Within ML-r²SCAN+U+rVV10, Rb7Mn2I11 (C2/c) is found to have an E_form of -1.5 eV atom⁻¹.
the interface of BaTiO3 with Ba0.5Pb0.5Hf0.25Sn0.75O3 on LaScO3(001) was studied in an ML model of a dielectric-dependent hybrid + spin-orbit coupling (remark: this method failed a lab check), where its electron barrier from BaTiO3 into Ba0.5Pb0.5Hf0.25Sn0.75O3 equals 0.9 eV.